Note: every value here is a machine-learned estimate of the named method's result; none was calculated or measured. Some random noise has been added.

Applied to a substitutional N atom at the boundary between Si(001) and a film of amorphous Al0.6Ti0.4O1.7 (remark: an idealized interface; a learned potential made the glass), ML-r2SCAN gives the interfacial segregation energy as -1.8 eV.
The dopant segregation energy that ML-r2SCAN assigns to an interface between amorphous Tb2O3 and Si(001) containing an extra B atom between lattice sites (remark: an idealized interface; a learned potential made the glass) is about -1.7 eV.
For the interface segregation energy for Ge occupying one Si site in the interfacial region of Yb/Si(001) (remark: an idealized interface), the ML-r2SCAN value is -0.12 eV.
For the best-site segregation energy (interface minus semiconductor interior) of S substituting for Ge at the boundary between Ge(001) and a film of Eu (remark: an idealized interface), ML-r2SCAN yields -5.5 eV.
Checked the ML-r2SCAN dopant segregation energy (best interface site relative to the semiconductor interior, negative if the interface is preferred) for In on the Si sublattice at the interface of amorphous Sc0.8Y0.2O1.5 on Si(001) (remark: an idealized interface; a learned potential made the glass) and got 0.2 eV.
Result for one In atom in place of a host Ge atom at the Bi/Ge(001) interface (remark: an idealized interface), ML-r2SCAN level, segregation energy per atom (most stable interface position minus a position inside the semiconductor): -0.7 eV.
The value we adopt for the ML-r2SCAN interfacial segregation energy of Nb3Ga (relaxed from COD 1522559) on Si(111) with an interstitial Na atom at the interface (remark: an idealized interface) is -1.4 eV.
We report the ML-r2SCAN segregation energy (dopant energy at the best interface site minus that inside the semiconductor) for interstitial B at the plane of contact between NiGe and Si(110) (remark: an idealized interface) as -3.1 eV.
For Na at an interstitial site at the Ge(111) face beneath a layer of YPd3 (relaxed from COD 1522384) (remark: an idealized interface), the ML-r2SCAN interface segregation energy is -1.48 eV.
For Te occupying one Si site at the boundary between Si(001) and a film of ScGe (CrB type) (remark: an idealized interface), the minimum segregation energy (interface minus semiconductor interior, at the most favourable site) at the ML-r2SCAN level of theory is -2.9 eV.
If ML-r2SCAN is used for substitutional Si where Pd meets Ge(001) (remark: an idealized interface), the resulting interface segregation energy is -0.1 eV.
Result for an interstitial H atom at the plane of contact between CoSi and Si(111) (remark: an idealized interface), ML-r2SCAN level, interfacial dopant segregation energy: -1.1 eV.
What does ML-r2SCAN give for the best-site segregation energy of the Ru/SiGe(001) heterointerface hosting Co at an interstitial site (remark: an idealized interface)? -2.9 eV.
The short answer is that the ML-r2SCAN best-site segregation energy (interface minus semiconductor interior) for a single O interstitial in the interfacial region of CoSi2 (fluorite type)/Si(110) (remark: an idealized interface) is 0.1 eV.
For the S_Si substitutional defect where Yb (fcc) meets Si(001) (remark: an idealized interface), the interface segregation energy (referenced to the dopant inside the semiconductor, negative if the best interface site attracts it) expected from ML-r2SCAN is -3.1 eV.
Property: interface segregation energy (lowest-energy interface site minus semiconductor bulk site); system: an interface between YGe and Si(001) containing Al at a site normally held by Si (remark: an idealized interface); ML-r2SCAN value: -1.35 eV.
